Output of a DFT surrogate:

1. CdZn3Se4 (P-43m), interstitial Na: an ML model of the study of a defect (r2SCAN, against HSE06's band edges) (remark: further charges may be stable) E_form (mid-gap Fermi level, growth conditions favoring the defect) 0.59 eV
2. rhombohedral CdCrTeP2O8 (R-3m, #166): ML-r2SCAN bulk modulus B_0 94 GPa